Surrogate-model predictions

When Fe3O4(100) (Fd-3m) on Ti3AlN(110) (Pm-3m) is calculated with ML-predicted r2SCAN+rVV10, the interface separation energy is 4.1 J m-2.

We ran ML-predicted r2SCAN+rVV10 on V3B2(201) (P4/mbm) on TaN(10-11) (P-6m2) and found that its interface separation energy is 4.3 J m-2.

When Si(111) (Fd-3m) on Nd2O3(0001) (P-3m1) is calculated with ML-predicted r2SCAN+rVV10, the interface separation energy is 1.4 J m-2.

We ran ML-predicted r2SCAN+rVV10 on TmAu(111) (Pm-3m) on FeGa3(111) (P42/mnm) (remark: this method failed a lab check: work of separation) and found that its interface separation energy is 2.7 J m-2.

When AlTi4N3(0001) (P63/mmc) on YPt2(111) (Fd-3m) is calculated with ML-predicted r2SCAN+rVV10, the interface separation energy is 4.8 J m-2.

When V(111) (Im-3m) on Dy(0001) (P63/mmc) is calculated with ML-predicted r2SCAN+rVV10, the interface separation energy is 3.3 J m-2.

When Cr3C(001) (Pnma) on ZnO(10-10) (P63mc) is calculated with ML-predicted r2SCAN+rVV10 (remark: this method failed a lab check: work of separation), the interface separation energy is 3.3 J m-2.

We ran ML-predicted r2SCAN+rVV10 on V2GaC(0001) (P63/mmc) on RbErS2(0001) (R-3m) (remark: this method failed a lab check: work of separation) and found that its interface separation energy is 0.4 J m-2.

When PbF4(001) (I4/mmm) on MgSe(100) (Fm-3m) is calculated with ML-predicted r2SCAN+rVV10, the interface separation energy is 1.1 J m-2.

When Nb3Te(111) (Pm-3n) on NbIr(101) (P4/mmm) is calculated with ML-predicted r2SCAN+rVV10, the interface separation energy is 3.9 J m-2.

We ran ML-predicted r2SCAN+rVV10 on Pd3Te2(110) (Cmcm) on Ni3Sn4(20-1) (C2/m) and found that its interface separation energy is 2.2 J m-2.

When Na(110) on NaTaO3(010) (orthorhombic perovskite structure) is calculated with ML-predicted r2SCAN+rVV10 (remark: this method failed a lab check: a work of adhesion's change between two substrates), the work of interfacial separation per unit area is 0.7 J m-2.

When BaMgF4(010) (Cmc21) on GdScO3(001) (Pnma) is calculated with ML-predicted r2SCAN+rVV10, the interface separation energy is 1.3 J m-2.

When B13C2(01-12) (R-3m) on SrTl(111) (Pm-3m) is calculated with ML-predicted r2SCAN+rVV10, the interface separation energy is 2.4 J m-2.

We ran ML-predicted r2SCAN+rVV10 on Sr3Ti2O7(001) (I4/mmm) on BaCl2(001) (Pnma) and found that its interface separation energy is 0.6 J m-2.

We ran ML-predicted r2SCAN+rVV10 on Cd(0001) on top of ZnTiO3(10−14) (ilmenite type) (remark: this method failed a lab check: a work of adhesion's change between two substrates) and found that its work of interfacial separation per unit area is 0.6 J m-2.

We ran ML-predicted r2SCAN+rVV10 on MgTe(11-20) (P63mc) on RbNdO2(10-14) (R-3m) and found that its interface separation energy is 0.7 J m-2.

When In(001) (I4/mmm) on Pd(110) (Fm-3m) is calculated with ML-predicted r2SCAN+rVV10, the interface separation energy is 3.6 J m-2.

We ran ML-predicted r2SCAN+rVV10 on Sr(111) on top of MgWO4(−111) (wolframite type) (remark: this method failed a lab check: a work of adhesion's change between two substrates) and found that its work of interfacial separation per unit area is 1.3 J m-2.

When Ni(111) on top of CaTiO3(100) (orthorhombic perovskite type) is calculated with ML-predicted r2SCAN+rVV10 (remark: this method failed a lab check: a work of adhesion's change between two substrates), the work of interfacial separation per unit area is 1.3 J m-2.

We ran ML-predicted r2SCAN+rVV10 on HfSiO4(100) (I41/amd) on TbPO4(100) (I41/amd) and found that its interface separation energy is 2 J m-2.

We ran ML-predicted r2SCAN+rVV10 on KErS2(0001) (R-3m) on KBiS2(11-20) (R-3m) and found that its interface separation energy is 0.4 J m-2.

When Al5C3N(0001) (P63/mmc) on LiF(100) (Fm-3m) is calculated with ML-predicted r2SCAN+rVV10, the interface separation energy is 0.6 J m-2.

When Sc(0001) on top of NbN(001) (rock salt type) is calculated with ML-predicted r2SCAN+rVV10 (remark: this method has passed no lab check, and failed one on pairs that react), the work of interfacial separation per unit area is 3.2 J m-2.

When Pt(111) (Fm-3m) on Sr(10-10) (P63/mmc) is calculated with ML-predicted r2SCAN+rVV10, the interface separation energy is 3.3 J m-2.

We ran ML-predicted r2SCAN+rVV10 on VRh3(100) (Pm-3m) on BaF2(111) (Fm-3m) (remark: this method failed a lab check: work of separation) and found that its interface separation energy is 1 J m-2.

We ran ML-predicted r2SCAN+rVV10 on Ce(111) on RhSi(110) (FeSi structure) (remark: this method has passed no lab check, and failed one on pairs that react) and found that its work of interfacial separation per unit area is 3.1 J m-2.

When Co2MnAl(100) (Fm-3m) on Zr2Si(001) (I4/mcm) is calculated with ML-predicted r2SCAN+rVV10, the interface separation energy is 4.3 J m-2.

When Pt3Sn(111) on top of TiSi(110) (FeB type) is calculated with ML-predicted r2SCAN+rVV10 (remark: this method has passed no lab check, and failed one on pairs that react), the work of interfacial separation per unit area is 3.3 J m-2.

When TiN(001) on YB2(10−11) (aluminium diboride structure) is calculated with ML-predicted r2SCAN+rVV10 (remark: this method has passed no lab check, and failed one on pairs that react), the work of interfacial separation per unit area is 2 J m-2.

We ran ML-predicted r2SCAN+rVV10 on ZrC(100) (Fm-3m) on Rb2TeCl6(100) (Fm-3m) (remark: this method failed a lab check: work of separation) and found that its interface separation energy is 0.3 J m-2.

When CaO(100) (Fm-3m) on LaAlO3(100) (Pm-3m) is calculated with ML-predicted r2SCAN+rVV10, the interface separation energy is 1.2 J m-2.